ML-r2SCAN+rVV10 predicts that the (010) surface of Ra6Te3SeS2 (C2/m) (from the bulk band edges) has an ionization energy of 4.38 eV. ML-DFT-r2SCAN predicts that the (100) CdNa2F4 surface (P2_1/c, #14) (from the bulk band edges) has an ionization energy of 7.19 eV. ML-DFT-r2SCAN predicts that the (100) C15H15BrO3 surface (P2_1, #4) (from the bulk band edges) has an ionization energy of 5.48 eV. ML-DFT-HSE06 gives the (11-26) WBiCaNaO6 surface (R3, #146) (from the bulk band edges) an ionization energy of 6.51 eV.